Estimates from a network trained on simulations for possibly hypothetical materials (not calculations):

At the ML-DFT (r2SCAN) level, amorphous Co69Nb13P18 (remark: a learned potential made the glass) shows a formation energy of -0.2 eV/atom.